Read every value below as a machine-learned estimate of what the stated method would give, not as a calculation or measurement. Some random noise has been added.

For the P-on-Si substitution located at the Si(001)/amorphous Mg0.8Al0.2O1.1 boundary (remark: an idealized interface; a learned potential made the glass), ML-predicted r2SCAN gives the segregation energy per dopant atom as -0.59 eV.
ML-predicted r2SCAN predicts the minimum segregation energy (interface minus semiconductor interior, at the most favourable site) for a single Sn atom replacing Ge in the interfacial region of Lu3Si5 (AlB2 type with ordered vacancies)/Ge(110) (remark: an idealized interface) to be about 0.1 eV.
ML-predicted r2SCAN predicts the best-site segregation energy for an interstitial Pt atom at an interface site in the amorphous Y0.8Al0.2O1.5/Si(001) stack (remark: an idealized interface; a learned potential made the glass) to be -1.2 eV.
At the ML-predicted r2SCAN level, the minimum segregation energy (interface minus semiconductor interior, at the most favourable site) for S substituting for Ge at an interface site in the TiAl3 (D022)/Ge(001) stack (remark: an idealized interface) is -2.0 eV.
Modelling one W atom in an interstitial position at an interface site in the Hf2Si/Ge(001) stack (remark: an idealized interface) with ML-predicted r2SCAN, one finds that the interface segregation energy (referenced to the dopant inside the semiconductor, negative if the best interface site attracts it) is -3.1 eV.
We consider a single Al interstitial at the interface of Ca (fcc) on Si(001) (remark: an idealized interface), for which the ML-predicted r2SCAN segregation energy (minimum dopant energy over interface sites minus its energy within the semiconductor) is -3.1 eV.
The bulk-to-interface segregation energy for an extra F atom between lattice sites at the interface of Li (bcc) on SiGe(001) (remark: an idealized interface), according to ML-predicted r2SCAN, is about -0.4 eV.
For P at a site normally held by Si at an interface site in the ZrAg/Si(001) stack (remark: an idealized interface), we find the ML-predicted r2SCAN interface segregation energy to be about -1.8 eV.
Checked the ML-predicted r2SCAN interfacial dopant segregation energy for an interstitial Mn atom at the ScRu/Si(111) interface (remark: an idealized interface) and got -2.0 eV.
Within ML-predicted r2SCAN, the dopant segregation energy (positive if the dopant prefers the semiconductor interior to every interface site) for interstitial Co sitting between the amorphous SiO2 film and the Ge(001) surface (remark: an idealized interface; a learned potential made the glass) comes to -0.6 eV.
ML-predicted r2SCAN interface segregation energy (referenced to the dopant inside the semiconductor, negative if the best interface site attracts it) for a substitutional Bi atom at the Hf3Ge2 (U3Si2 type)/Si(001) interface (remark: an idealized interface): -1.2 eV.
Note on the O interstitial at an interface site in the amorphous Hf2La2O7/Si(001) stack (remark: an idealized interface; a learned potential made the glass): bulk-to-interface segregation energy with ML-predicted r2SCAN is -1.3 eV.
The entry for the Al-on-Si substitution at the interface between Zr5Ge3 and Si(110) (remark: an idealized interface) records the ML-predicted r2SCAN segregation energy (dopant energy at the best interface site minus that inside the semiconductor) as -1.1 eV.
